Bear in mind that Nb0.24Cr2.76 has an ML-estimated Debye temperature of 560 K.
The tabulated ML-estimated band-gap energy of Sr0.1Pb0.9S is 0.99 eV.